Machine-learning estimates, not calculations

Formula, Symmetry, Case, Functional, Result
HfZrO4, Pc, "B on Zr's site next to La on Zr's site, an ordered alloy", surrogate HSE06, pair binding energy (> 0 is attractive) for (B_Zr–La_Zr)[4-] from B_Zr[3-] + La_Zr[1-] 0.07 eV
4H-carborundum, -, Cl dopant on a Si site complexed with a Pt dopant on a Si site, ML-HSE06, pair binding energy (> 0 is attractive) for (Cl_Si–Pt_Si)[2-] from Cl_Si[0] + Pt_Si[2-] 1.19 eV
bixbyite diindium trioxide, -, Cu dopant on an In site complexed with a La dopant on an In site, ML-estimated HSE06, pair binding energy (> 0 is attractive) for (Cu_In–La_In)[1+] from Cu_In[1+] + La_In[0] 0.55 eV
InGaZnO4 (indium gallium zinc oxide), "P2/m, monoclinic", "K dopant on a Zn site complexed with a Si dopant on a Ga site, alloy with ordered site occupancy", ML-HSE06, pair binding energy (> 0 is attractive) for neutral defects 2.9 eV
diamond-cubic germanium, "Fd-3m, cubic", "vacancy-assisted diffusion of substitutional Si on Ge sites, +1 charge state", estimated r2SCAN, migration barrier 1.16 eV
hcp titanium, "P6_3/mmc, hexagonal", vacancy-assisted diffusion of substitutional Hf on Ti sites, estimated r2SCAN, migration barrier 0.69 eV
molybdenite (moly disulfide), "P6_3/mmc, hexagonal", Cl in an interstitial position complexed with Li in an interstitial position, ML-HSE06, pair binding energy (> 0 is attractive) for (Cl_i–Li_i)[2+] from Cl_i[1+] + Li_i[1+] -0.11 eV
monoclinic zirconium(IV) oxide, "P2_1/c, monoclinic", Ni dopant on a Zr site complexed with a Sc dopant on a Zr site, estimated HSE06, pair binding energy (> 0 is attractive) for (Ni_Zr–Sc_Zr)[1+] from Ni_Zr[1+] + Sc_Zr[0] 0.6 eV